an Y<sub>3</sub>Au<sub>2</sub>/ZnTe(110) stack was studied in ML-r²SCAN, where its interfacial energy per unit area (γ<sub>int</sub>) equals -0.9 J m⁻².
V5Si3 on CdZnTe2(001) was studied in ML-r²SCAN, where its interfacial energy per unit area (γ<sub>int</sub>) equals 1.6 J m⁻².
IrSn on 4H-SiC(0001) was studied in ML-r²SCAN, where its interfacial energy per unit area (γ<sub>int</sub>) equals 1.2 J m⁻².
Within ML-r²SCAN, a Be<sub>5</sub>Au/InAs(110) stack is found to have an interfacial energy per unit area (γ<sub>int</sub>) of 0.9 J m⁻².
Within ML-r²SCAN, an Au<sub>3</sub>In/4H-SiC(000-1) stack is found to have an interfacial energy per unit area (γ<sub>int</sub>) of 1.5 J m⁻².
an ErH2/BeTe(110) Schottky junction was studied in ML-r²SCAN, where its interfacial energy per unit area (γ<sub>int</sub>) equals 0.0 J m⁻².
an IrSi/ZnO(000-1) stack was studied in ML-r²SCAN, where its interfacial energy per unit area (γ<sub>int</sub>) equals 0.4 J m⁻².
Zr2Rh on c-BN(001) was studied in ML-r²SCAN, where its interfacial energy per unit area (γ<sub>int</sub>) equals 2.4 J m⁻².
a CoZn<sub>13</sub>/In<sub>2</sub>AsP(001) stack was studied in ML-r²SCAN, where its interfacial energy per unit area (γ<sub>int</sub>) equals 0.6 J m⁻².
an Er<sub>5</sub>Si<sub>3</sub>/AlN(0001) stack was studied in ML-r²SCAN, where its interfacial energy per unit area (γ<sub>int</sub>) equals 1.5 J m⁻².
Within ML-r²SCAN, a Nb<sub>2</sub>Se/InAs(110) stack is found to have an interfacial energy per unit area (γ<sub>int</sub>) of 0.4 J m⁻².
Within ML-r²SCAN, a Pd/CdSe(000-1) stack is found to have an interfacial energy per unit area (γ<sub>int</sub>) of 0.4 J m⁻².